These calculated values have been blurred a little, so none is exact.

This section concerns the interface between In₀.₅Al₀.₅As and the InP(001) substrate, whose valence band offset (In0.5Al0.5As less InP) in approximate r²SCAN is about 0.3 eV.
In the case of ML h-BN in contact with HfTe₂, the unrelaxed work of separation from approximate r2SCAN+rVV10 is 0.64 J/m².
The approximate PBE0 value of the transition level above valence band (0/-1) for a pair made of In incorporated on the Ga sublattice and Zn incorporated on the Ga sublattice in β-Ga₂O₃ (No. 12) is about 0.99 eV.
The table lists the approximate HSE06 + SOC segregation energy from the bulk for Al for Si in plane 2 (site 4, with 2 Co and 3 Si as neighbours) at a contact of amorphous Co0.50Si0.50 on Si, sample 1 as about -1.2 eV.
Q: What is the approximate r2SCAN+rVV10 with HSE06 band edges conduction offset (film less substrate) for hexagonal ZnS(0001)A [4H polytype] with a Sr₃GaN₃(0001) overlayer? A: -2.1 eV.
With approximate HSE06 + SOC, the electron barrier from the first layer into the second for the GaP₀.₆₈₇₅As₀.₃₁₂₅/Ga₀.₆₂₅Al₀.₃₇₅P heterojunction grown on GaP(110) is -0.3 eV.
As for the Si–vacancy pair moving on the Ti sublattice in Ti (No. 194, hcp), the activation energy of diffusion with approximate r²SCAN comes out at 3.20 eV.
Going by approximate HSE, the metastable transition level above valence band (+3/+2) for a pair made of F incorporated on the O sublattice and an O-site vacancy in wurtzite ZnO (No. 186) should be 1.71 eV.
Approximate HSE energy relative to the main interface site (as an interstitial, in the interior of Si) for H_i at the Ge/Si(001) heterointerface (at a coverage of 1.69 × 10¹⁴ atoms cm⁻²): 0.1 eV.
We consider Co hopping between interstitial positions in gallium antimonide (GaSb) (No. 216, zinc-blende, singly positive, unpaired electrons: 2) (remark: The search reached its limit of time before it had tried every likely hop, so a lower path is likelier than usual), for which the approximate r²SCAN migration barrier (in all three dimensions) is about 0.36 eV.
The entry for sulfur replacing germanium at site 4 (surrounded by 1 Ti and 4 Ge) in atomic plane 2 of sample 2 of an amorphous Ti₀.₅₀Ge₀.₅₀ contact on germanium records the approximate r2SCAN (VASP, relaxed) shift of the electron barrier as -0.34 eV.
